Estimates from a network trained on simulations for materials that may not exist:

ML-r2SCAN+rVV10 with HSE06 band edges run on cubic CsK2Sb, strontium on the potassium site (Sr_{K}), in the growth that favours it most (remark: further charges may be stable) finished: formation energy with the Fermi level at midgap = 0.15 eV
ML-r2SCAN with HSE06 band edges run on RbDyO2 in R-3m, Y on Dy's site, in the growth that favours it most (remark: further charges may be stable) finished: formation energy with the Fermi level at midgap = -0.02 eV